Surrogate-model predictions

| Crystal | Space group | System | Functional | Remark | Result |
|---|---|---|---|---|---|
| monoclinic ZrO2 | P2_1/c, monoclinic | Sc incorporated on the Zr sublattice neighboring P incorporated on the Zr sublattice | ML-estimated HSE06 | shallow levels aren't counted | (+/0) defect level below the bottom of the conduction band 4.5 eV |
| θ-Al2O3 | - | interstitial O neighboring Fe incorporated on the Al sublattice | ML-predicted HSE06 | - | E_b for Fermi level in the middle of the gap (positive if bound) 0.6 eV |
| HfO2 | Pca2_1, orthorhombic | interstitial Pd diffusion, polar orthorhombic, 2+ charge state | estimated r2SCAN | - | migration barrier 2.18 eV |
| GaN | - | W incorporated on the Ga sublattice neighboring Fe incorporated on the Ga sublattice | ML-estimated HSE06 | shallow levels aren't counted | (+/0) defect level above the top of the valence band 2.4 eV |
| alpha-quartz SiO2 | P3_221, trigonal | Li incorporated on the Si sublattice neighboring Al incorporated on the Si sublattice | ML-HSE06 | - | E_b for (Al_{Si}–Li_{Si})^{2-} formed from Al_{Si}^{-} + Li_{Si}^{-} (positive if bound) 0.04 eV |
| Si | - | Mn at an interstitial site neighboring Cl at an interstitial site | surrogate HSE06 | - | E_b for (Cl_{i}–Mn_{i})^{0} formed from Cl_{i}^{0} + Mn_{i}^{0} (positive if bound) 1.31 eV |
| 4H-SiC | - | Ti incorporated on the Si sublattice neighboring Sb incorporated on the Si sublattice | estimated HSE06 | - | E_b for (Sb_{Si}–Ti_{Si})^{0} formed from Sb_{Si}^{+} + Ti_{Si}^{-} (positive if bound) 0.48 eV |
| c-BN | - | B-site vacancy neighboring Cl incorporated on the N sublattice | surrogate HSE06 | shallow levels aren't counted | (2+/+) defect level above the top of the valence band 0.21 eV |
| HfZrO4 | Pc | In on Zr's site next to In on Zr's site, an ordered alloy | ML-HSE06 | shallow levels aren't counted | (0/2-) defect level above the top of the valence band 1.19 eV |